However they are worded, all statements below give machine-learned estimates of the named method's results, not calculations or measurements. Some random noise has been added.

According to surrogate r2SCAN, the bulk-to-interface transfer energy (dopant energy at the best interface site minus that in the semiconductor) for niobium at an interstitial site at an interface site in the BaGe6 (relaxed from COD 4341768)/silicon(110) stack (remark: an idealized interface) equals about -0.8 eV.
The short answer is that the surrogate HSE06 overall binding energy for the Sb2InV cluster in diamond-cubic Ge (No. 227) (remark: all defects neutral) is 4.25 eV.
Our surrogate r2SCAN estimate of the bulk-to-interface transfer energy (dopant energy at the best interface site minus that in the semiconductor) for an extra ruthenium atom between lattice sites sitting between the tantalum carbide film and the silicon(110) surface (remark: an idealized interface) is -2.2 eV.
Density functional theory with surrogate r2SCAN puts the best-site segregation energy for interstitial boron located at the silicon(001)/AlN0.14O1.29 boundary (remark: an idealized interface; a learned potential made the glass) at -0.4 eV.
For nickel monoaluminide (110) bonded to magnesium fluoride (100) (rutile structure) with 5.0 atoms/nm² of sulfur in between (remark: this method failed a lab check: a work of adhesion's change between two substrates), we find the surrogate r²SCAN+rVV10 relaxed interfacial work of separation to be about 0.45 J m-2.
For reference, the surrogate HSE06 neutral binding energy (referenced to the two isolated neutral defects, positive if pairing is favoured) for a complex of selenium at a site normally held by Mo and one titanium atom adsorbed on the sheet at nearest-neighbour separation in molybdenum ditelluride monolayer is 2.7 eV.
For the Y$_\text{Zr}$-Hf$_\text{i}$ associate in zircon-type ZrSiO$_{4}$, the complex binding energy (energy cost of separating the pair) for neutral pair from neutral constituents expected from surrogate HSE06 is 6.2 eV.
Property: binding energy (> 0 is attractive) for neutral defects; system: a Fe–Co defect pair (FeSi–CoSi) in diamond cubic elemental silicon (Fd-3m, No. 227); surrogate HSE06 value: about 0.9 eV.
In the case of the indium(101)/titanium monosilicide (210) (FeB structure) boundary decorated with fluorine at 1.07 monolayer coverage (remark: this method has passed no lab check, and failed one on pairs that react), the work of separation from surrogate r²SCAN+rVV10 is about 0.7 J m-2.
For the E_b (positive = bound) for neutral pair from neutral constituents of a P–Cl defect pair (P_O–Cl_i) in cubic MgO (No. 225), surrogate HSE06 yields about 1.0 eV.
The value we adopt for the surrogate r2SCAN bulk-to-interface segregation energy of an extra vanadium atom between lattice sites placed at the Hf3Si2-on-silicon(111) interface (remark: an idealized interface) is about -2.1 eV.
The value we adopt for the surrogate HSE06 binding energy (positive if they attract) (between neutral defects) of a vacancy–Sb defect pair (VP–SbIn) in zinc blende indium phosphide is 1.8 eV.
Applied to Sb on Si's site next to interstitial Sc in diamond cubic Si (Fd-3m), surrogate HSE06 gives the association energy (neutral pair from neutral constituents, energy cost of separating the pair) as about 0.08 eV.
Note that the surrogate HSE06 binding energy (neutral defects, isolated defects minus complex) for a gallium–lithium defect pair (Ga(Al)–Li(i)) in θ-aluminum oxide (C2/m) is 1.1 eV.
